# Estimates from a network trained on simulations for known or invented materials (not calculations)

Task: estimate the ML-DFT (r2SCAN) result for YCuGe3 (space group P2/m).
Answer: resistivity ρ at 300 K 40 micro-ohm cm

Task: estimate the ML-DFT (r2SCAN) result for the (121) face of Ir4Rh (space group Immm, #71).
Answer: surface energy σ 2.6 J/m²

Q: What does ML-r2SCAN+rVV10 give for amorphous Hf75Y25 oxynitride with 49% N (remark: a learned potential made the glass)?
A: The energy of formation is -2.8 eV per atom.

Q: What does ML-DFT (r2SCAN) give for the (111) face of BiFr2I6Na (space group Fm-3m, #225)?
A: The ionization energy is 5.7 eV.

Q: What does ML-r2SCAN, quasi-harmonic to first order give for inverse perovskite InNTb3?
A: The α_V/3 at 300 K (r2SCAN) is 9 ppm/K.

Q: What does ML-hybrid DFT (HSE06) give for Nb2PdSe7 (space group C2/m, #12)?
A: The predicted electronic band gap is 0.0 eV.

Task: estimate the ML-hybrid DFT (HSE06) result for NaO12P4Tb (space group P21/c, #14) (remark: 4f levels left out).
Answer: predicted electronic band gap 7.7 eV

Q: What does ML-r2SCAN+rVV10 with HSE06 band edges give for cubic LiGa (111)/hexagonal AgAlO2 (10-10) (remark: this method failed a lab check)?
A: The electron barrier height is 0.6 eV.

Task: estimate the ML-DFT (r2SCAN) result for BMg2Pt6 (space group Fm-3m, #225).
Answer: bulk modulus B 204 GPa

Q: What does ML-r2SCAN+rVV10 give for AlS3Y (space group Pnma, #62)?
A: The enthalpy of formation is -1.8 eV per atom.

Task: estimate the ML-DFT-PBEsol result for AlS8Ta6 (space group P1, #1).
Answer: enthalpy of formation -1.0 eV per atom

Task: estimate the ML-r2SCAN+rVV10 result for the (011) face of O4SeSn (space group P-1, #2) (from the bulk band edges).
Answer: ionization energy 7.5 eV

Q: What does ML-r2SCAN with HSE06 band edges give for a substitutional vanadium impurity at the hafnium site in Hf7O20Ti3 (space group Cmmm, #65) (remark: further charges may be stable)?
A: The donor level (0/+) above E_v is 2.0 eV.

Task: estimate the ML-hybrid DFT (HSE06) result for Sr4Ce3MoN8 (space group R-3m).
Answer: predicted electronic band gap 0.2 eV

Task: estimate the ML-r2SCAN with HSE06 band edges result for Zr on Po's site in PoO2 (space group Fm-3m) (in the growth that favours it most) (remark: further charges may be stable).
Answer: E_form (E_F at midgap) 0.3 eV

Q: What does ML-r2SCAN with HSE06 band edges give for LaPd3 on InGaAs2(110) (remark: this method failed a lab check)?
A: The electron barrier height is 0.0 eV.

Q: What does ML-DFT (r2SCAN) give for the a-SiO2/a-HfO2 interface with V–Ca oxide interlayer (cation ratio 75:25) (remark: a learned potential made the glass; this method failed a lab check; the HfO2 is largely crystalline)?
A: The threshold voltage shift is -0.36 V.

Q: What does ML-HSE06 + spin-orbit coupling give for Si/Zn0.3125Cd0.1875Mg0.5S0.4375Se0.5625 on InAs0.3125P0.6875(110) (remark: this method failed a lab check)?
A: The conduction band offset of Zn0.3125Cd0.1875Mg0.5S0.4375Se0.5625 with respect to Si is 0.5 eV.

Q: What does ML-hybrid DFT (HSE06) give for O12Sn2TlV3 (space group R-3c, #167)?
A: The predicted electronic band gap is 4.4 eV.

Task: estimate the ML-r2SCAN+U and HSE06 result for CeO3PS4V2 (space group P-1, #2).
Answer: ε_s 11

Q: What does ML-r2SCAN+rVV10 give for As4HfScY2 (space group P2/m, #10)?
A: The bulk modulus B is 99 GPa.

Task: estimate the ML-DFT (r2SCAN) result for ScMg on amorphous Al2O3 (remark: a learned potential made the glass).
Answer: unrelaxed work of separation 2.7 J/m²

Q: What does ML-r2SCAN+rVV10 give for Co(NH3)3(CN)3 (space group R-3)?
A: The predicted electronic band gap is 4.2 eV.

Q: What does ML-DFT (r2SCAN) give for the LaIr2/SiGe (110) interface?
A: The energy per unit interface area is -0.1 J/m².

Task: estimate the ML-DFT (r2SCAN) result for the (21-30) face of S8Tm5 (space group P63/mmc, #194).
Answer: surface energy σ 0.6 J/m²

Task: estimate the ML-r2SCAN+rVV10 result for the (02-21) face of Fr3HI2 (space group P-3m1, #164).
Answer: surface energy σ 0.2 J/m²

Q: What does ML-r2SCAN with HSE06 band edges give for Mg on Al's site in Ag2InAlO4 (space group P-3m1) (remark: further charges may be stable)?
A: The acceptor level (-/0) above E_v is 0.3 eV.

Task: estimate the ML-r2SCAN+rVV10 with HSE06 band edges result for a film of CuPd (110) on HfO2 (101) (tetragonal zirconia type).
Answer: electron barrier height 2.7 eV

Task: estimate the ML-DFT (r2SCAN) result for HoCrO4Cl (space group C2/m) (at 300 K).
Answer: κ_L (isotopically pure) 2.0 W/(m·K)

Q: What does an ML model of a dielectric-dependent hybrid + spin-orbit coupling give for BaHf0.25Ti0.75O3/Sr0.5Pb0.5ZrO3, pseudomorphic on PbTiO3(001) (remark: this method failed a lab check)?
A: The conduction band offset of Sr0.5Pb0.5ZrO3 with respect to BaHf0.25Ti0.75O3 is 1.6 eV.

Q: What does ML-r2SCAN+rVV10 give for Ba3CaS4 (space group P4/mmm, #123) (remark: without LO-TO splitting)?
A: The highest phonon wavenumber at q = 0 (without LO–TO splitting) is 252 1/cm.

Task: estimate the ML-hybrid DFT (HSE06) result for LaSc3Te6 (space group C2, #5).
Answer: enthalpy of formation -1.5 eV per atom